Machine-learning estimates, not calculations

When Ga substituting Ni and migrating via a Ni vacancy in orthorhombic NiSi is calculated with surrogate r2SCAN, the migration barrier is 2.47 eV. When the Si_O-V_O pair carrying total charge 0 in SnO (tetragonal) is calculated with estimated HSE06, the diffusion barrier is 1.87 eV.